At the ML-r2SCAN with HSE06 band edges level, interstitial hydrogen in Sr<sub>4</sub>O(SeO<sub>3</sub>)Se<sub>2</sub> in Pm, No. 6 (remark: further charges may be stable) shows a transition level above valence band (0/-1) of 2.3 eV.
At the ML-r²SCAN level, Ac6Tl3Ga6BiO24 in C2/m shows a shear modulus of 59 GPa.
At the ML-r²SCAN level, the (10-11) surface of Co6PdIr in P-3m1 shows a work function of 4.6 eV.
At the ML-r²SCAN level, TmPaPbO<sub>5</sub> in C2/c, No. 15 shows a hole mass of 1.6 m_e.
According to ML-r2SCAN+rVV10, a film of P4<sub>2</sub>/mnm MgF<sub>2</sub>(100) on P-4m2 InGaP<sub>2</sub>(112) [zincblende (110)] (remark: this method failed a lab check) has a work of separation of 0.4 J/m².
According to ML-r2SCAN with HSE06 band edges, praseodymium at the strontium position in double perovskite strontium yttrium tantalate (remark: further charges may be stable; 4f levels left out) has a transition level above valence band (+1/0) of 5.0 eV.
According to ML-r²SCAN, Zr<sub>2</sub>NiGe in P2<sub>1</sub>/m, No. 11 has a mean linear thermal expansion at 300 K of 9 ppm/K.
At the ML-r²SCAN level, a neutral gallium vacancy in CuGa<sub>5</sub> in I4/mcm, No. 140 (μ_Ga at the Ga-rich limit) shows a defect formation energy of 0.1 eV.
At the ML-r2SCAN+U level, Nb<sub>7</sub>Cu<sub>3</sub>Zn<sub>4</sub> in Immm, No. 71 shows an estimated band gap of 0.0 eV.
According to ML-r²SCAN, a (101)-oriented surface of NaZn<sub>4</sub>H<sub>5</sub>(BH<sub>4</sub>)<sub>4</sub> in P-4, No. 81 has a surface energy of 0.1 J/m².
At the ML-r2SCAN+rVV10 level, monolayer HfSe<sub>2</sub> on a Pt(110) electrode shows a unrelaxed work of separation of 1.5 J/m².
According to ML-r2SCAN with HSE06 band edges, CoSi on AlGaN2(000-1) (remark: this method failed a lab check) has an electron barrier of 0.7 eV.